Estimates for ideal, clean interfaces

- C2/m NbTe₂(201̄) grown on Fm3̄m K₂Te(111): ML-predicted r2SCAN+rVV10 (remark: this method failed a lab check: work of separation) W_sep 0.3 J/m^2
- Fm3̄m CdO(100) grown on I4/mmm Sr₂ZnN₂(110): ML-predicted r2SCAN+rVV10 W_sep 1.3 J/m^2